Estimates, from a fitted model

Columns: ML-estimated Debye temperature Θ_D [K]; ML-estimated volume per atom V₀ [Å³ per atom]; ML-estimated bulk modulus [GPa]; ML-estimated melting temperature [K]; ML-estimated shear modulus G [GPa]
Rh0.43Ru0.57 | 499 13.64 290 2133 154
SrCdSi2P4 | 342 21.6 69 1476 34.3
Al3PdSr | 348 20.4 73 1334 41.0
Ti0.9V0.1 | 330 17.20 110 1603 38.4
Re3Ge6.81Ga0.19 | 428 15.49 170 1573 110
Ti2Al17 | 471 16.66 80 1187 48.0
Al0.84Fe0.16Sb | 271 25.3 58 1042 32.1
H6Na2Pt | 288 11.14 21 677 14.2
Cu4ErMg | 293 15.48 100 1178 42.2
Cu0.3Ru0.7 | 450 13.21 240 1681 112
Ca0.42Sr0.58Pd3P | 226 17.28 110 1444 42.1
Ir0.58Pt0.36Te0.2Se1.8 | 220 20.3 70 1321 35.0
Cr1.28Co1.72Al | 513 11.99 180 1602 92
Al16Pt7V6 | 370 14.82 160 1615 75
In2MgRh | 253 19.05 90 1240 39.3
AgTbTl | 204 23.3 75 1265 35.2
Sr2Cr3(PO)2 | 370 15.70 90 1791 59
Ba0.7Sr0.3Pb3 | 129 32.6 34 993 16.6
C6Sn6Tb | 354 17.02 110 1480 63
AsRbZn | 237 28.3 35 1172 22.8
Cd2P5 | 291 21.7 54 1062 27.8
La6P15Zn | 333 22.1 67 1542 39.7
Se3Tl5 | 99.1 29.1 23 732 9.7
CaH6MnN10 | 379 10.39 32 629 16.0